Properties predicted by machine learning for possibly hypothetical materials (not calculations)

With ML-r2SCAN+rVV10 with HSE06 band edges, we obtain for an orthorhombic La₄O₄Se₃(110)/cubic AlAs(110) heterostructure a valence band offset ΔEv (positive if lower in AlAs) of -0.78 eV.
Calculations on P63mc GaN(10-10) on Pnma BiF3(101) with ML-r2SCAN+rVV10 with HSE06 band edges yield a valence band offset ΔEv (positive if lower in BiF₃) of 2.51 eV.
With ML-r2SCAN+rVV10 with HSE06 band edges, we obtain for Pnma YF3(010) on Fddd Sc2Te3(001) a valence band offset ΔEv (positive if lower in Sc₂Te₃) of -6.69 eV.
Calculations on a tetragonal BaO₂(001)/hexagonal K₃P(0001) heterostructure with ML-r2SCAN+rVV10 with HSE06 band edges yield a valence band offset ΔEv (positive if lower in K₃P) of -2.62 eV.
With ML-r2SCAN+rVV10 with HSE06 band edges, we obtain for P4/nmm LaCuOS(001) on Fd-3m Ge(110) a valence band offset ΔEv (positive if lower in Ge) of -0.83 eV.
With ML-r2SCAN+rVV10 with HSE06 band edges, we obtain for I41/a SrZnF4(001) on I-42d ZnSiAs2(100) a valence band offset ΔEv (positive if lower in ZnSiAs₂) of -5.31 eV.
Calculations on a tetragonal ZnSiAs₂(110)/cubic Li₂Te(111) heterostructure with ML-r2SCAN+rVV10 with HSE06 band edges yield a valence band offset ΔEv (positive if lower in Li₂Te) of 0.07 eV.
With ML-r2SCAN+rVV10 with HSE06 band edges, we obtain for Fm-3m NaCl(100) on Pnnm CoP2(101) a valence band offset ΔEv (positive if lower in CoP₂) of -2.45 eV.
With ML-r2SCAN+rVV10 with HSE06 band edges, we obtain for a cubic YPtSb(110)/monoclinic BiVO₄(111̄) heterostructure a valence band offset ΔEv (positive if lower in BiVO₄) of 3.10 eV.
With ML-r2SCAN+rVV10 with HSE06 band edges, we obtain for a cubic CdTe(110)/hexagonal WS₂(0001) heterostructure a valence band offset ΔEv (positive if lower in WS₂) of -0.05 eV.
Calculations on a rhombohedral LiCoO₂(0001)/cubic GeTe(110) heterostructure, fit 2 with ML-r2SCAN+rVV10 with HSE06 band edges yield a valence band offset ΔEv (positive if lower in GeTe) of -1.42 eV.
Calculations on a rhombohedral KPrS₂(0001)/orthorhombic PdF₄(110) heterostructure with ML-r2SCAN+rVV10 with HSE06 band edges (remark: 4f levels left out) yield a valence band offset ΔEv (positive if lower in PdF₄) of 1.69 eV.
With ML-r2SCAN+rVV10 with HSE06 band edges, we obtain for a hexagonal CdSe(0001)A/orthorhombic BaSi₂O₅(100) heterostructure a valence band offset ΔEv (positive if lower in BaSi₂O₅) of 2.30 eV.
With ML-r2SCAN+rVV10 with HSE06 band edges, we obtain for an orthorhombic CaPtO₃(011)/monoclinic Ga₂Se₃(010) heterostructure, fit 2 a valence band offset ΔEv (positive if lower in Ga₂Se₃) of -0.76 eV.
Calculations on a cubic CdF₂(110)/orthorhombic Ba₂ZnAs₂(010) heterostructure with ML-r2SCAN+rVV10 with HSE06 band edges yield a valence band offset ΔEv (positive if lower in Ba₂ZnAs₂) of -4.92 eV.
Calculations on a cubic RbI(110)/triclinic Mg₂V₂O₇(001) heterostructure with ML-r2SCAN+rVV10 with HSE06 band edges yield a valence band offset ΔEv (positive if lower in Mg₂V₂O₇) of 1.86 eV.